ML estimates for possibly hypothetical materials (not simulated directly):

| Formula | Symmetry | Functional | Remark | Highest-frequency Γ mode without LO–TO splitting [cm-1] |
|---|---|---|---|---|
| As₂CdK₄Sb₆ | Pmc2₁, orthorhombic | ML-r2SCAN+rVV10 | without LO-TO splitting | 216 |
| Cs₂Mg₂O₁₂Te₃ | P2₁3, cubic | ML-HSE06 | without LO-TO splitting | 836 |
| CaSn2O5 | Cmcm | ML-r2SCANh | without LO-TO splitting | 754 |
| H3AgTa2Sb2O12 | Pn-3 | ML-HSE06 | without LO-TO splitting | 3292 |